# Predictions of a model fitted to DFT for materials that may not exist

According to ML-r²SCAN with HSE06 band edges, W on the vanadium site (W_V) in gurimite (Ba3V2O8) (remark: further charges may be stable) has a transition level above valence band (+1/0) of 4.48 eV.